compound	symmetry	case	functional	migration energy ΔE_m [eV]
CaNbTc₃O₁₁	C2/m	oxygen vacancy diffusion, path: the easiest	ML-r2SCAN on a learned potential's paths	0.95